Surrogate-model predictions

HfO2 (No. 29), Na_i-Va_Hf by ML-predicted HSE → binding energy (neutral defects, energy cost of separating the pair) 6.05 eV